{"formula": "CaCoO(AsO4)", "sg": "P212121, #19", "case": "(010) slab", "xc": "ML-r2SCAN+U", "E_vac − E_VBM [eV]": 6.69}
{"formula": "S solute in Ti at 900 K", "xc": "ML-DFT (r2SCAN)", "grain boundary segregation free energy [eV]": -0.47}
{"formula": "ZrRh3(100) on MoC(10-10)", "xc": "ML-r2SCAN+rVV10", "remark": "this method failed a lab check", "work of separation [J m-2]": 5.48}
{"formula": "rubidium zirconium sulfide (Rb2ZrS4)", "sg": "I4/mmm, #139", "xc": "ML-r2SCAN+rVV10", "enthalpy of formation [eV per atom]": -1.46}
{"formula": "Cu3NbSe2S2", "sg": "Cmm2, #35", "case": "tungsten dopant on a niobium site (WNb)", "xc": "ML-DD-RSH-CAM", "remark": "further charges may be stable", "(0/-) acceptor level above the valence band [eV]": 2.58}
{"formula": "La2AgAl2", "sg": "C2/m", "xc": "ML-DFT (r2SCAN)", "plasma frequency [eV]": 2.27}
{"formula": "lithium aluminum arsenide (Li3Al2As3)", "sg": "P21/m, #11", "case": "lithium interstitial (Li_i)", "xc": "ML-hybrid DFT (HSE06)", "remark": "further charges may be stable", "(+/0) donor level above the valence band [eV]": 1.86}
{"formula": "rubidium barium tantalum sulfide (RbBaTaS4)", "sg": "Pnma, #62", "case": "(101) slab, from the bulk band edges", "xc": "ML-hybrid DFT (HSE06)", "E_vac − E_VBM [eV]": 5.75}
{"formula": "LaAsO2 (01-12)", "sg": "R-3m, #166", "xc": "ML-DFT (r2SCAN)", "WF [eV]": 3.47}
{"formula": "Li(100) on Th(100), lattice match 2", "xc": "ML-r2SCAN+rVV10", "remark": "this method failed a lab check", "work of separation [J m-2]": 1.30}
{"formula": "CaFeVMo3O14", "sg": "P1, #1", "xc": "ML-HSE06, on the structure from r2SCAN+U", "high-frequency relative permittivity": 3.67}
{"formula": "film of Zn0.9Ge0.1O1.1 on InGaAs2", "xc": "ML-r2SCAN with hybrid band edges", "remark": "a learned potential made the glass; this method failed a lab check", "electron injection barrier [eV]": 0.44}
{"formula": "a-Al43S40Te17", "xc": "ML-r2SCAN+rVV10", "remark": "a learned potential made the glass", "formation energy E_f [eV per atom]": -0.87}
{"formula": "Y12ZrBi3", "sg": "P4/mmm", "case": "(001) surface", "xc": "ML-DFT (r2SCAN)", "r2SCAN-calculated oxygen adsorption energy ΔE_O [eV]": -3.68}
{"formula": "GaN", "sg": "P63mc", "case": "Mg on Ga's site, in the growth that favours it most", "xc": "ML-r2SCAN with HSE06 band edges", "remark": "further charges may be stable", "ΔHf (EF = E_VBM + Eg/2) [eV]": 0.83}
{"formula": "InAs1−xSbx (x = 0.25)/InxAl1−xAs (x = 0.4375) heterostructure (substrate: GaAs(001))", "xc": "ML-HSE06+SOC", "remark": "this method failed a lab check", "band offset VBM(InAs0.75Sb0.25) − VBM(In0.4375Al0.5625As) [eV]": 0.86}